Approximate values from a learned model for possibly hypothetical materials (not simulated directly):

Compound, Space group, Case, Functional, Remark, Result
In2 O8 P1 Ta1, "C2/c, No. 15", -, ML-hybrid DFT (HSE06), -, estimated bandgap 4.44 eV
As1 Ca1 Cu1, "P63/mmc, No. 194", Ni dopant on a Cu site, ML-r2SCAN with HSE06 band edges, further charges may be stable, (1-/0) charge transition level above the VBM 0.14 eV
LaMnInO3, Cmcm, -, ML-r2SCAN+rVV10, -, effective mass of holes 1.58 mₑ
MnNi(PO4)F, P-1, (100) surface, an ML model of the study of adsorption in HSE06+D4 (starting from r2SCAN's structures), -, ΔE_ads of H (HSE06-D4) 0.39 eV